{"formula": "MoB", "sg": "I41/amd", "xc": "ML-r²SCAN", "average linear thermal expansivity at T = 300 K [×10⁻⁶ K⁻¹]": 5.5}
{"formula": "amorphous (Al2O3)0.56(La2O3)0.28(Nb2O5)0.16", "xc": "ML-r2SCAN+rVV10", "remark": "a learned potential made the glass", "density ρ [g/cm3]": 4.55}